{"compound": "Tl11Bi3IrF24", "space_group": "No. 155", "method": "ML-DFT (r2SCAN)", "effective mass of electrons [m₀]": 18}